Surrogate-model predictions

estimated r2SCAN+rVV10 gives NiS(02$\bar{2}$1) with a PtTe$_{2}$(0001) overlayer a work of interfacial separation of 0.7 J m⁻². estimated r2SCAN+rVV10 predicts that Li$_{2}$CeP$_{2}$(0001) with a V$_{2}$AlC(0001) overlayer (remark: this method failed a lab check: work of separation) has a work of interfacial separation of 2.4 J m⁻². estimated r2SCAN+rVV10 gives ilmenite-type CaSnO$_{3}$(01$\bar{1}$2) with a ZrH$_{2}$(101) overlayer (remark: this method failed a lab check: work of separation) a work of interfacial separation of 1.7 J m⁻². estimated r2SCAN+rVV10 predicts that GaO$_{2}$H(100) with a RbLaSe$_{2}$(0001) overlayer has a work of interfacial separation of 0.2 J m⁻². estimated r2SCAN+rVV10 gives Fm-3m Pb(110) on C2/m TaTe2(20-1) a work of interfacial separation of 0.6 J m⁻². estimated r2SCAN+rVV10 gives Fd-3m LaRu2(111) on P63/mmc Ru(10-11) a work of interfacial separation of 3.6 J m⁻². estimated r2SCAN+rVV10 gives Pbam Ru5Si3(110) on Fm-3m RbBr(110) (remark: this method failed a lab check: work of separation) a work of interfacial separation of 0.7 J m⁻². estimated r2SCAN+rVV10 predicts that NaYS$_{2}$(10$\bar{1}$4) with a ZrSiS(001) overlayer (remark: this method failed a lab check: work of separation) has a work of interfacial separation of 0.4 J m⁻². estimated r2SCAN+rVV10 gives Cmcm BaPd(010) on C2/c LuNbO4(010) (remark: this method failed a lab check: work of separation) a work of interfacial separation of 0.7 J m⁻². estimated r2SCAN+rVV10 gives PtSe$_{2}$(0001) with an AuSn(0001) overlayer a work of interfacial separation of 0.8 J m⁻². estimated r2SCAN+rVV10 gives Cmcm Pd3S(001) on P63/mcm Ti5Si3(10-11) a work of interfacial separation of 4.3 J m⁻². estimated r2SCAN+rVV10 gives P63/mcm Y5Si3(0001) on P63/mmc SrCuAs(11-20) (remark: this method failed a lab check: work of separation) a work of interfacial separation of 1.8 J m⁻².